Calculated results with some random noise added

We ran approximate HSE06 on substitutional scandium on the hafnium sublattice next to silicon at a hafnium site in monoclinic HfO2 (remark: some electrons of Sc_Hf–Si_Hf(-3) may be the host's own) and found that its thermodynamic charge transition level (-2/-3) from the valence band is 5.21 eV. When a complex of the N-on-As substitution and the O_As substitutional defect at nearest-neighbour separation in zinc-blende GaAs is calculated with approximate HSE06 (remark: the host may rearrange around N_As–O_As(-1)), the position of the +1/-1 level above the VBM is 0.96 eV. When interstitial F in fluorite CaF2 is calculated with approximate HSE06 (remark: the host may rearrange around F_i(+1)), the +1/0 level, VBM-referenced is 0.66 eV. We ran approximate HSE06 on Be on Ga's site next to S on O's site in monoclinic Ga2O3 and found that its (+3/+1) level measured from the valence band maximum is 1.53 eV. We ran approximate HSE06 on one H atom in an interstitial position paired with one W atom in place of a host Hf atom at nearest-neighbour distance in Hf0.5Zr0.5O2 in hafnia's polar orthorhombic form, with Hf and Zr in alternate (001) planes and found that its transition level above valence band (+1/0) is 3.82 eV. When the C-on-N substitution next to Mg at a site normally held by B in cubic BN is calculated with approximate HSE06, the -1/-2 charge-state transition energy above the VBM is 4.01 eV. When a vacant Si site and the P_Si substitutional defect on neighbouring sites in SiGe, ordered as zinc blende (the real alloy is random) is calculated with approximate HSE06 (remark: P_Si–v_Si(-2) can rearrange into a lower defect; P_Si–v_Si(-3) can rearrange into a lower defect; P_Si–v_Si can rearrange into a lower defect), the transition level above valence band (-2/-3) is 0.67 eV. We ran approximate HSE06 on substitutional Be on the C site and a single P atom replacing C side by side in cubic diamond (C) and found that its 0/-1 thermodynamic level (from VBM) is 1.55 eV. When the Al monovacancy and Zn substituting for Al side by side in α-Al2O3 is calculated with approximate HSE06 (remark: Zn_Al–v_Al can rearrange into a lower defect), the -1/-2 charge-state transition energy above the VBM is 2 eV.